Learned estimates of DFT results for known or invented materials

Q: What does ML-r²SCAN and PBEsol+U give for Zn<sub>2</sub>GeTe<sub>4</sub> (Pnma)?
A: The electronic permittivity is 10.8.

Task: estimate the ML-r²SCAN+U and PBEsol+U result for LiCoMn3O8 (Cm).
Answer: static permittivity 14.5

Task: estimate the ML-r²SCAN+rVV10 with HSE06 band edges result for the interface between Cu<sub>3</sub>Au(111) and Y<sub>2</sub>O<sub>3</sub>(110).
Answer: electron barrier 2.62 eV

Task: estimate the ML model of a learned potential result for amorphous Si13As5S45Te37.
Answer: density 3.65 g/cm³

Q: What does ML-r2SCAN give for Cu2Pd3Al2 (R-3m)?
A: The plasma frequency is 6.59 eV.

Q: What does ML-r²SCAN+rVV10 give for CrGe2Te2Br12 (P-1)?
A: The energy of formation is -0.60 eV/atom.

Q: What does ML-r2SCAN give for a (110)-oriented surface of Cu<sub>5</sub>Ga<sub>6</sub>Al<sub>4</sub>Mg<sub>3</sub>La<sub>3</sub>Ba (I-4m2)?
A: The adsorption energy of O by r2SCAN is -2.20 eV.

Task: estimate the ML-RPBE result for a (011)-oriented surface of Ga<sub>2</sub>Gd (Imma).
Answer: adsorption energy of CO by RPBE -0.72 eV

Q: What does ML-r2SCAN give for melt-quenched amorphous Si<sub>0.51</sub>La<sub>0.39</sub>Al<sub>0.1</sub>O<sub>1.755</sub> (remark: a learned potential made the glass)?
A: The predicted gap with tail states is 4.53 eV.

Task: estimate the ML-r²SCAN+rVV10 result for Cs2In2ZrS6 (C2/m).
Answer: energy of formation -1.35 eV/atom

Task: estimate the ML-r2SCAN result for melt-quenched amorphous In<sub>0.41</sub>Ga<sub>0.32</sub>Sn<sub>0.27</sub>O<sub>1.64</sub> (remark: a learned potential made the glass).
Answer: static dielectric constant 14.5

Q: What does ML-HSE06 with spin–orbit coupling give for HgZnSe (Hg content 25%)/ZnS<sub>0.125</sub>Se<sub>0.8125</sub>Te<sub>0.0625</sub>, pseudomorphic on ZnSe(001) (remark: this method failed a lab check)?
A: The hole barrier from the first layer into the second is 0.15 eV.

Task: estimate the ML-r²SCAN+rVV10 result for ReNbSi (P-62m).
Answer: shear modulus 126 GPa

Task: estimate the ML-r2SCAN result for Ni<sub>2</sub>As<sub>2</sub>O<sub>7</sub> (Imma) (at 300 K).
Answer: isotopically pure lattice thermal conductivity 8.6 W/(m K)

Task: estimate the ML-r²SCAN+rVV10 result for melt-quenched amorphous Ga<sub>0.54</sub>Al<sub>0.26</sub>La<sub>0.2</sub>O<sub>1.5</sub> (remark: a learned potential made the glass).
Answer: formation energy -2.70 eV/atom

Task: estimate the ML model of a learned potential result for melt-quenched amorphous Si<sub>0.51</sub>Mg<sub>0.25</sub>Sc<sub>0.24</sub>O<sub>1.63</sub>.
Answer: density 2.78 g/cm³